BiZn2SbO6 in R3 was studied in ML-r2SCAN, where its mh* along c equals 2.0 mₑ.
Within ML-r²SCAN+U+rVV10, triclinic RbMgMoI2Cl4 in P-1 is found to have a mh* along c of 4 mₑ.
monoclinic Li2LaSbS4 in P2/m was studied in ML-r2SCAN, where its mh* along c equals 0.5 mₑ.
orthorhombic Co2(PO4)(OH) in Pnnm was studied in ML-r²SCAN+U, where its mh* along c equals 6 mₑ.
Within ML-r2SCAN, Li2HfS3 in Cmce is found to have a mh* along c of 0.7 mₑ.
monoclinic Cs4Cu2HgO4 in C2/m was studied in ML-r²SCAN+U, where its mh* along c equals 7 mₑ.
Within ML-r²SCAN+U, tetragonal FeTiNbO6 in P42nm is found to have a mh* along c of 2.8 mₑ.
Within ML-r²SCAN+rVV10, monoclinic Y(SeH)Se in Pc is found to have a mh* along c of 0.9 mₑ.